Q: What does ML-DFT (r2SCAN) give for Ti4MnCr5 (P4/mmm)?
A: The rms Fermi velocity is 2.95 ×10⁵ m/s.

Q: What does ML-DFT (r2SCAN) give for hexagonal DyMgGe (P63mc)?
A: The rms Fermi velocity is 5.07 ×10⁵ m/s.

Task: estimate the ML-DFT (r2SCAN) result for tetragonal Ce2Al9Zn2Cu30Pt6 (P-4m2).
Answer: rms Fermi velocity 4.42 ×10⁵ m/s

Q: What does ML-DFT (r2SCAN) give for orthorhombic MnIr3Ga2 (Cmmm)?
A: The rms Fermi velocity is 5.77 ×10⁵ m/s.

Q: What does ML-DFT (r2SCAN) give for tetragonal CoPd4In5 (P4/mmm)?
A: The rms Fermi velocity is 8.3 ×10⁵ m/s.

Q: What does ML-DFT (r2SCAN) give for Pd4In3Ti (P4/mmm)?
A: The rms Fermi velocity is 5.49 ×10⁵ m/s.

Q: What does ML-DFT (r2SCAN) give for orthorhombic Sr3Mg3Mn2Zn (Pmm2)?
A: The rms Fermi velocity is 3.38 ×10⁵ m/s.

Q: What does ML-DFT (r2SCAN) give for triclinic Zr2TiIn3Ni4Rh2 (P-1)?
A: The rms Fermi velocity is 2.82 ×10⁵ m/s.

Q: What does ML-DFT (r2SCAN) give for Sc2Ir2Ni (P4/mbm)?
A: The rms Fermi velocity is 3.88 ×10⁵ m/s.

Q: What does ML-DFT (r2SCAN) give for triclinic MgU6AlCo2Ni (P-1)?
A: The rms Fermi velocity is 1.44 ×10⁵ m/s.

Task: estimate the ML-DFT (r2SCAN) result for orthorhombic CaAg2Sn (Pmmn).
Answer: rms Fermi velocity 6.26 ×10⁵ m/s

Q: What does ML-DFT (r2SCAN) give for cubic Sb6In2SiO (Fm-3m)?
A: The rms Fermi velocity is 6.35 ×10⁵ m/s.

Q: What does ML-DFT (r2SCAN) give for BaZn3Al4 (P4/mmm)?
A: The rms Fermi velocity is 8.4 ×10⁵ m/s.

Task: estimate the ML-r2SCAN+rVV10 result for monoclinic La4SnSbS2 (P2/m).
Answer: rms Fermi velocity 5.64 ×10⁵ m/s

Task: estimate the ML-DFT (r2SCAN) result for monoclinic SrAg3Ga3 (P21/m).
Answer: rms Fermi velocity 6.47 ×10⁵ m/s

Q: What does ML-DFT (r2SCAN) give for orthorhombic La3Pd2Ge3 (Cmcm)?
A: The rms Fermi velocity is 3.36 ×10⁵ m/s.

Q: What does ML-DFT (r2SCAN) give for trigonal Ti10CuSn7 (P-31m)?
A: The rms Fermi velocity is 2.06 ×10⁵ m/s.

Q: What does ML-DFT (r2SCAN) give for orthorhombic Sr6GePt2 (Pnnm)?
A: The rms Fermi velocity is 2.88 ×10⁵ m/s.

Q: What does ML-DFT (r2SCAN) give for monoclinic PtInFe (P21/m)?
A: The rms Fermi velocity is 5.63 ×10⁵ m/s.

Task: estimate the ML-DFT (r2SCAN) result for TiCr2B4 (Immm).
Answer: rms Fermi velocity 2.65 ×10⁵ m/s

Q: What does ML-r2SCAN+rVV10 give for monoclinic La4AsTe2S (P2/m)?
A: The rms Fermi velocity is 4.67 ×10⁵ m/s.

Q: What does ML-DFT (r2SCAN) give for PrBiB2Te3Rh4 (Cmm2)?
A: The rms Fermi velocity is 3.42 ×10⁵ m/s.

Task: estimate the ML-DFT (r2SCAN) result for orthorhombic Y2Pt3Al5 (Cmc21).
Answer: rms Fermi velocity 4.40 ×10⁵ m/s

Q: What does ML-DFT (r2SCAN) give for monoclinic BiMo2O6 (C2/c)?
A: The rms Fermi velocity is 3.08 ×10⁵ m/s.

Q: What does ML-DFT (r2SCAN) give for orthorhombic Si3Ni4GePt4 (Pnma)?
A: The rms Fermi velocity is 4.43 ×10⁵ m/s.

Q: What does ML-DFT (r2SCAN) give for monoclinic AlV3Pd14Pt6 (P2/c)?
A: The rms Fermi velocity is 2.37 ×10⁵ m/s.

Q: What does ML-DFT (r2SCAN) give for Y3FeB7 (Cmcm)?
A: The rms Fermi velocity is 2.56 ×10⁵ m/s.

Q: What does ML-DFT (r2SCAN) give for hexagonal LaPa2Zn3Pd6Au7 (P-6m2)?
A: The rms Fermi velocity is 3.85 ×10⁵ m/s.

Task: estimate the ML-DFT (r2SCAN) result for tetragonal Co2RhIr (P4mm).
Answer: rms Fermi velocity 4.29 ×10⁵ m/s

Task: estimate the ML-r2SCAN+rVV10 result for orthorhombic MgCu4Te7Se10 (Pma2).
Answer: rms Fermi velocity 4.28 ×10⁵ m/s

Q: What does ML-DFT (r2SCAN) give for tetragonal Zr4TaAl3 (I4/mcm)?
A: The rms Fermi velocity is 2.35 ×10⁵ m/s.

Task: estimate the ML-DFT (r2SCAN) result for monoclinic CdV4O8 (C2/m).
Answer: rms Fermi velocity 1.49 ×10⁵ m/s